Please note that all values here are machine-learned estimates of the indicated method's results, not actual calculations or measurements. Some random noise has been added.

Turning to a film of Ag(001) on CuAl2-type Ta2B(101) with 9.9e14 phosphorus atoms per square centimetre at the interface (remark: not checked against measurements), the ML-estimated r²SCAN work of adhesion (energy per area to part the interface into relaxed surfaces, leaving the impurity where the energy is lower) amounts to about 1.0 J m-2.
Next is a layer of V(110) on a substrate of Mn5Si3-type Ti5Si3(10-10) with chlorine at an areal density of 9.2 nm^-2 sandwiched between them (remark: not checked against measurements), where ML-estimated r²SCAN puts the work of separation after relaxation at 0.2 J m-2.
The table lists the ML-estimated r²SCAN segregation energy per atom (most stable interface position minus a position inside the semiconductor) for a substitutional magnesium atom at an interface site in the Pt3Ga/Si(100) stack (remark: an idealized interface) as -3.6 eV.
ML-estimated r²SCAN interfacial work of separation for Bi(0001) bonded to wurtzite-type ZnO(10-10) with chlorine at 4.5 atoms per nm² in between (remark: not checked against measurements): about 0.4 J m-2.
We consider a Be–S defect pair (Be<sub>Ge</sub>–S<sub>O</sub>) in tetragonal germanium oxide, for which the ML-estimated HSE binding energy (> 0 is attractive) for neutral defects is about 2.4 eV.
